Crystal  Theory  Remark  Young's modulus [GPa]
amorphous zirconium silicon germanium oxide (Si/(Zr+Si+Ge) = 0.12, Ge/(Zr+Si+Ge) = 0.06)  ML-r2SCAN+rVV10  a learned potential made the glass  127
a-Ta–Sb–Te–S (21 at.% Ta, 5 at.% Sb, 18 at.% Te and 56 at.% S)  ML-r2SCAN+rVV10  a learned potential made the glass  30.7
a-Si0.333N0.667:H (46 at.% H, ρ = 2.802 g/cm³)  ML-r2SCAN+rVV10  a learned potential made the glass  224
a-Ti0.67Ga0.23Y0.1Ox  ML-r2SCAN+rVV10  a learned potential made the glass  121
amorphous Si63Zr18Ge19 oxide  ML-r2SCAN+rVV10  a learned potential made the glass  63
a-Ga–Ge–Si–Se (14 at.% Ga, 6 at.% Ge, 15 at.% Si and 65 at.% Se)  ML-r2SCAN+rVV10  a learned potential made the glass  19.2
a-Si0.51B0.17Zr0.17In0.15Ox  ML-r2SCAN+rVV10  a learned potential made the glass  67
a-Ga–Te–Se (24 at.% Ga, 62 at.% Te and 14 at.% Se)  ML-r2SCAN+rVV10  a learned potential made the glass  22.9
a-In0.61Ga0.3Hf0.09Ox  ML-r2SCAN+rVV10  a learned potential made the glass  113
a-Al-Y-O-N (cation ratio Al:Y = 69:31, N/(N+O) = 0.29)  ML-r2SCAN+rVV10  a learned potential made the glass  143
Ni–Fe–Co–B metallic glass (46 at.% Ni, 14 at.% Fe, 12 at.% Co and 28 at.% B)  ML-r2SCAN  a learned potential made the glass; the modulus is about 15% above a fully relaxed glass's  161
amorphous zirconium tin tellurium oxide (Sn/(Zr+Sn+Te) = 0.17, Te/(Zr+Sn+Te) = 0.14)  ML-r2SCAN+rVV10  a learned potential made the glass  115